At the ML-rev-vdW-DF2 level, In₄Se₃S in P6₃mc shows an estimated band gap of 0.4 eV.
According to ML-r²SCAN with HSE06 band edges, the Li_Ca defect in CaGa₂O₄ in P2₁/c (optimal growth conditions for forming the defect) (remark: further charges may be stable) has a formation energy with Fermi level in mid gap of 1.4 eV.
According to ML-r²SCAN and r²SCAN+rVV10, Sr4SnTe5 in I4/mmm has a static dielectric constant of 40.
At the ML-r²SCAN with HSE06 band edges level, NbIr on GaAs(110) (remark: this method failed a lab check) shows an electron barrier of 0.5 eV.